Estimates, from a fitted model

# ML-estimated phonon thermal conductivity [W/(m K)]; ML-estimated atomic volume Ω [Å³/atom]; ML-estimated formation enthalpy per atom [eV per atom]
Ba2 Eu2 P3 1.15 30.6 -1.36
Ca0.94Ba0.06SeO4 2.96 13.42 -1.91
As2 Eu1 Mg1 1.87 24.5 -1.04
FeGa2Te 2.51 19.25 -0.25
SiNTe3 2.20 25.8 -0.15
LuSnPt 4.05 20.6 -1.09
Cu0.87Ag0.13InTe2 2.79 29.9 -0.32
B1 Nb1 Pt1 20.2 12.57 -0.70
Bi4 Ni4 Zr3 3.50 21.0 -0.46
Ca2 N2 Yb1 [P-3m1] 6.0 17.26 -1.24
Ga1 Mg3 Sb3 2.00 28.0 -0.36
Ce1 Co8 P8 Pr3 5.6 15.18 -1.01
Li1 Ni1 P1 4.75 12.86 -0.68
CuSb3 3.76 27.7 0.00
Cu0.01Bi2Te2.3Se0.7 0.85 32.5 -0.20
As2 Mg2 Yb1 3.98 23.1 -1.07
Ag2 S3 Si1 0.376 21.0 -0.49
K3MoCl6 0.88 28.8 -1.85
Bi3 Sb1 Se7 Sn1 0.67 27.8 -0.33
BaBe0.1Cd1.9As2 2.25 26.6 -0.71
Ta0.81CoSb0.8N0.2 3.15 16.14 -0.37
In1 Nd3 Sb6 Sr3 0.96 31.9 -1.11
Tl0.1In1.35Ga0.75Ge0.8Te4 0.69 32.7 -0.38
Bi4 Cl1 Se7 0.75 27.3 -0.35